Estimates from a network trained on simulations

[an ML model of the study of adsorption in HSE06+D4 (starting from r2SCAN's structures)] AgCuZnSnTe4 (310) surface in I-4: ΔE_O* (HSE06+D4) = 1.4 eV
[ML-DFT (r2SCAN)] Sc2P (011) surface in Pnma: CO adsorption energy using the regularized-restored SCAN (r²SCAN) functional = -3.5 eV
[an ML model of the study of adsorption in HSE06 (starting from r2SCAN+rVV10's structures)] LiCd2InSe4 (101) surface in I-42m: HSE06 adsorption energy of CO = -0.3 eV
[ML-RPBE] Ta7TiPd2Ru3 (31-2) surface in Cm: RPBE adsorption energy of N = -2.3 eV
[ML-RPBE] SmPdAu (010) surface in C2/m: DFT-RPBE CO adsorption energy = -0.8 eV
[ML-RPBE] iron monosilicide (100) surface in P2_13: RPBE adsorption energy of H = -0.2 eV
[ML-DFT (r2SCAN)] Cu2Au6Sn (11-2) surface in C2/m: nitrogen adsorption energy calculated with the r²SCAN functional = 1.7 eV
[ML-BEEF-vdW, on RPBE's structures] PmTe2 (0001) surface in P-3m1: BEEF-vdW adsorption energy of HCOO = -0.1 eV